Neural-network predictions for possibly hypothetical materials (not calculations)

Q: What does ML-r2SCAN+rVV10 give for Fm-3m Co2MnAl(110)/Fd-3m C(110), coincidence cell 2 (remark: this method failed a lab check)?
A: The work of separation (WoS) is 5.0 J/m^2.

Q: What does ML-r2SCAN+rVV10 give for Na4 S4 Zr1 (P-1)?
A: The heat of formation is -1.5 eV/atom.

Task: estimate the ML-r2SCAN+rVV10 with HSE06 band edges result for Pmn21 Cu3AsS4(110) on P63/mmc Zr2N2S(0001).
Answer: VBM of Cu3AsS4 relative to Zr2N2S 0.4 eV

Q: What does ML-r2SCAN with HSE06 band edges give for the VB/ZnO(10-10) contact (remark: this method failed a lab check)?
A: The n-type barrier height is -0.1 eV.

Task: estimate the ML-r2SCAN+rVV10 result for PdGeCl4 (Cmcm).
Answer: effective mass of electrons 1.5 m0

Task: estimate the ML-r2SCAN result for a dilute Mn impurity in hafnium (Hf) (P6_3/mmc).
Answer: ΔH_sol (elemental solute reference) 0.4 eV

Task: estimate the ML-r2SCAN+rVV10 result for bilayer FeCl2 (remark: this method failed a lab check).
Answer: reversible work of separation per unit interface area 0.21 J/m^2

Q: What does ML-r2SCAN give for a neutral Se vacancy (VSe) in Hf3 Se4 U1 (R-3m) (under selenium-rich conditions)?
A: The E_form is 3.7 eV.

Task: estimate the ML-r2SCAN result for Mn3 Sn1 (P6_3/mmc).
Answer: average linear thermal expansion coefficient at 300 K 17 10⁻⁶/K

Task: estimate the ML-r2SCAN result for Fe5 Ga3 Sn2 (Cmcm).
Answer: Drude plasma energy ħΩ_p 3.5 eV

Q: What does ML-r2SCAN+rVV10 with HSE06 band edges give for the Pb(110)/ML arsenene junction (remark: this method failed a lab check)?
A: The n-type barrier height is 0.6 eV.

Q: What does ML-PBEsol+U give for GeRuO3 (Pnma)?
A: The total (electronic + ionic) dielectric constant is 16.